Surrogate-model predictions

{"compound": "Ru(10-11)/RbHoSe2(10-14) junction", "method": "ML-r²SCAN+rVV10", "remark": "this method failed a lab check: work of separation", "work of separation [J m-2]": 1.56}
{"compound": "Mo(110)/YbHg(111) junction", "method": "ML-r²SCAN+rVV10", "work of separation [J m-2]": 2.57}
{"compound": "VTc(111)/InTe(100) junction", "method": "ML-r²SCAN+rVV10", "work of separation [J m-2]": 2.54}
{"compound": "I4/mmm Sr2TiO4(001) on P42/mnm TiO2(110)", "method": "ML-r²SCAN+rVV10", "work of separation [J m-2]": 0.61}
{"compound": "Zr5Te4(110)/NbAu2(10-10) junction", "method": "ML-r²SCAN+rVV10", "work of separation [J m-2]": 2.16}
{"compound": "graphite-structured C(0001)/Pb(111) interface", "method": "ML-r²SCAN+rVV10", "remark": "this method failed its lab check", "work of separation [J m-2]": 0.36}
{"compound": "Ba3As2O8(0001)/monoclinic HfZrO4(102) [ferroelectric hafnia (210)] junction", "method": "ML-r²SCAN+rVV10", "work of separation [J m-2]": 0.84}